Machine-learning estimates, not calculations

{"compound": "NiB(110) (Cmcm)/NiSb(10-11) (P63/mmc) interface", "method": "ML-r²SCAN+rVV10", "interfacial work of separation [J m-2]": 3.32}
{"compound": "Fd-3m Bi2Ir2O7(100) on Immm K2PtS2(001)", "method": "ML-r²SCAN+rVV10", "remark": "this method failed a lab check: work of separation", "interfacial work of separation [J m-2]": 0.88}
{"compound": "Re(0001) on Mo-ended Mo2B(001) (CuAl2 structure)", "method": "ML-r²SCAN+rVV10", "remark": "this method has passed no lab check, and failed one on pairs that react", "interfacial work of separation [J m-2]": 5.78}
{"compound": "P21/m TaS3(10-1) on Pnma Co2Si(100)", "method": "ML-r²SCAN+rVV10", "interfacial work of separation [J m-2]": 2.08}
{"compound": "IrSi(101) (Pnma)/Hf2Ge(101) (I4/mcm) interface", "method": "ML-r²SCAN+rVV10", "interfacial work of separation [J m-2]": 3.6}
{"compound": "Mo2N(001) (I41/amd)/TmTl(100) (Pm-3m) interface", "method": "ML-r²SCAN+rVV10", "interfacial work of separation [J m-2]": 3.02}
{"compound": "RuAl2(101) (Fddd)/SiO2(10-10) (P3221) interface", "method": "ML-r²SCAN+rVV10", "interfacial work of separation [J m-2]": 2.72}
{"compound": "Yb(111) (Fm-3m)/Ag3PS4(010) (Pmn21) interface", "method": "ML-r²SCAN+rVV10", "remark": "this method failed a lab check: work of separation", "interfacial work of separation [J m-2]": 2.24}
{"compound": "ThO2(110)/V(110) interface", "method": "ML-r²SCAN+rVV10", "remark": "this method failed a lab check: a work of adhesion's change between two substrates", "interfacial work of separation [J m-2]": 1.69}
{"compound": "F-43m LuNiSb(110) on I-42d CuGaSe2(101)", "method": "ML-r²SCAN+rVV10", "interfacial work of separation [J m-2]": 1.45}
{"compound": "WO2(100)/K(110) interface", "method": "ML-r²SCAN+rVV10", "remark": "this method has passed no lab check, and failed one on pairs that react", "interfacial work of separation [J m-2]": 0.83}
{"compound": "LiBr(110) (Fm-3m)/GaN(11-20) (P63mc) interface", "method": "ML-r²SCAN+rVV10", "interfacial work of separation [J m-2]": 0.8}
{"compound": "La2BiO2(101) (I4/mmm)/CsAgO(110) (I4/m) interface", "method": "ML-r²SCAN+rVV10", "remark": "this method failed a lab check: work of separation", "interfacial work of separation [J m-2]": 0.8}
{"compound": "MgAl2O4(111) (Fd-3m)/LaInO3(110) (Pnma) interface", "method": "ML-r²SCAN+rVV10", "interfacial work of separation [J m-2]": 2.31}
{"compound": "Ti2AlC(0001) (P63/mmc)/Pt3Ge(112) (I4/mcm) interface", "method": "ML-r²SCAN+rVV10", "interfacial work of separation [J m-2]": 5.21}
{"compound": "Rh(100) (Fm-3m)/Re(10-10) (P63/mmc) interface", "method": "ML-r²SCAN+rVV10", "interfacial work of separation [J m-2]": 5.82}
{"compound": "Zr(10-10) (P63/mmc)/Mo3Ge(100) (Pm-3n) interface", "method": "ML-r²SCAN+rVV10", "interfacial work of separation [J m-2]": 4.83}
{"compound": "TaNi3(010) (Pmmn)/WC(10-10) (P-6m2) interface", "method": "ML-r²SCAN+rVV10", "interfacial work of separation [J m-2]": 4.88}
{"compound": "P6/mmm SrAg5(0001) on Pna21 CdP2(110)", "method": "ML-r²SCAN+rVV10", "remark": "this method failed a lab check: work of separation", "interfacial work of separation [J m-2]": 1.22}
{"compound": "YVO4(110)/Pb(111) interface", "method": "ML-r²SCAN+rVV10", "remark": "this method failed a lab check: a work of adhesion's change between two substrates", "interfacial work of separation [J m-2]": 0.45}
{"compound": "Ti6Ge5(010) (Ibam)/HoMg(100) (Pm-3m) interface", "method": "ML-r²SCAN+rVV10", "interfacial work of separation [J m-2]": 2.68}
{"compound": "LaCu2(10-11) (P6/mmm)/IrSi(101) (Pnma) interface", "method": "ML-r²SCAN+rVV10", "interfacial work of separation [J m-2]": 2.84}
{"compound": "TaB2(10-11) (P6/mmm)/AgGaS2(101) (I-42d) interface", "method": "ML-r²SCAN+rVV10", "remark": "this method failed a lab check: work of separation", "interfacial work of separation [J m-2]": 1.3}
{"compound": "LiGaO2(010)/Li(110) interface", "method": "ML-r²SCAN+rVV10", "remark": "this method failed a lab check: a work of adhesion's change between two substrates", "interfacial work of separation [J m-2]": 2.02}
{"compound": "YB12(111) (Fm-3m)/MoS2(0001) (P63/mmc) interface", "method": "ML-r²SCAN+rVV10", "remark": "this method failed a lab check: work of separation", "interfacial work of separation [J m-2]": 0.67}
{"compound": "Ag(110) (Fm-3m)/TiB2(10-11) (P6/mmm) interface", "method": "ML-r²SCAN+rVV10", "interfacial work of separation [J m-2]": 2.18}
{"compound": "TaN(11-20) (P-6m2)/Ni(110) (Fm-3m) interface", "method": "ML-r²SCAN+rVV10", "interfacial work of separation [J m-2]": 3.61}
{"compound": "ErMg(110) (Pm-3m)/Y2MoO6(010) (C2/c) interface", "method": "ML-r²SCAN+rVV10", "remark": "this method failed a lab check: work of separation", "interfacial work of separation [J m-2]": 2.81}
{"compound": "P4/nmm LaOCl(001) on I-42d CdSnP2(100)", "method": "ML-r²SCAN+rVV10", "interfacial work of separation [J m-2]": 0.42}
{"compound": "HgIn(10-14) (R-3m)/LaGa2(10-12) (P6/mmm) interface", "method": "ML-r²SCAN+rVV10", "interfacial work of separation [J m-2]": 1.89}
{"compound": "HfTe5(010) (Cmcm)/Mo(110) (Im-3m) interface", "method": "ML-r²SCAN+rVV10", "interfacial work of separation [J m-2]": 1.81}
{"compound": "PrH2(111) (Fm-3m)/BiOI(001) (P4/nmm) interface", "method": "ML-r²SCAN+rVV10", "remark": "this method failed a lab check: work of separation", "interfacial work of separation [J m-2]": 0.41}